Approximate values: calculated results with some random noise added.

The approximate r2SCAN+rVV10 with HSE06 band edges functional places the hole barrier from the lower sheet into the upper for a bilayer with CaFI on top of In2Se3-oct (remark: this method failed a lab check: barrier for holes) at 0.4 eV.
Here the unrelaxed work of separation for Cu3Au (111)/molybdenum ditelluride monolayer is given by approximate r2SCAN+rVV10 as about 0.64 J/m².
The approximate HSE06 (VASP, unrelaxed, spin: True) data give the shift of the electron barrier for the Ga-doped a-Ti0.50Si0.50/Si contact (wide-cell sample 3, dopant on Si site 3 in plane 5, with 4 Si neighbors) as about 0.58 eV.
When the Al0.8125Ga0.1875P0.8125Sb0.1875/AlAsP (37.5% P) heterojunction, (001) orientation, at the in-plane lattice constant of AlAs0.625P0.375 is treated with approximate HSE06+SOC, the electron barrier from the first layer into the second is about 0.07 eV.
The segregation energy per defect for a Σ5(310) grain boundary in Mo with O in hole 1, in a 2-fold cell, according to approximate r²SCAN, is about -2.21 eV.
We report the approximate PBE0 transition level above valence band (+1/0) for a Zr–vacancy defect pair (Zr_Hf–V_O) in hafnium oxide (No. 29) as about 4.28 eV.
With the approximate r²SCAN functional, the upper bound on the migration barrier (in all three dimensions) for B_i diffusion in tetragonal zirconia (triply positive) (remark: With this defect the whole of the smaller supercell can distort from the tetragonal structure, and fall in r2SCAN by 0.2 eV) works out to 1.8 eV.
We consider scandium sitting on gallium or indium sites where the In0.25Ga0.75N layer meets the underlying GaN(0001) (0.95×10¹⁴ per cm²) (remark: a nearly equal site gives another shift), for which the approximate r²SCAN shift of the band offsets (In0.25Ga0.75N less GaN) is about 0.0 eV.
For the hole barrier from the lower sheet into the upper for a bilayer with indium oxychloride on top of tin disulfide (remark: this method failed a lab check: barrier for holes), the approximate r2SCAN+rVV10 with HSE06 band edges value is 0.66 eV.
For Au alloyed with Os (T = 900 K), the approximate r²SCAN segregation energy at the deepest site is about -0.1 eV.
Approximate r2SCAN+rVV10 with HSE06 band edges predicts the conduction offset (film less substrate) for Sr2SnS4 (100) on tetragonal germanium dioxide (100) to be about 3.72 eV.
We report the approximate r2SCAN+rVV10 with HSE06 band edges hole barrier for niobium nitride (100)/α-In2Se3 monolayer (octahedral indium down) (remark: the sheet didn't stay whole; this method failed a lab check: a barrier's change between two contacts, against spectra) as about 2.2 eV.
The table lists the approximate r²SCAN vacancy formation energy for Si migration by the vacancy mechanism in Ni (Fm-3m, fcc, on Ni's site, paired with a vacancy of Ni) as about 1.3 eV.
The binding energy (positive if they attract) (v_Ge(-1) + F_i(+1) → v_Ge–F_i(0)) for a vacancy–F defect pair (V_Ge–F_i) in germanium, according to approximate r²SCAN, is about 1.53 eV.
Within approximate r2SCAN+rVV10, the work of separation for AlGa3N4 (010) [wurtzite (11-20)] grown on AlGaAs2 (100) [zincblende (110)] comes to about 1.60 J/m².
The approximate r2SCAN (VASP, relaxed) functional places the shift of the electron barrier for the boron impurity occupying silicon site 1 in plane 3, surrounded by 4 Si, at an amorphous Ni0.50Si0.50 contact on silicon (sample 1) at 0.2 eV.
For a vacancy–vacancy defect pair (V_O–V_O) in hafnium silicate (No. 141), the approximate r²SCAN metastable transition level above valence band (-1/-2) is 5.70 eV.
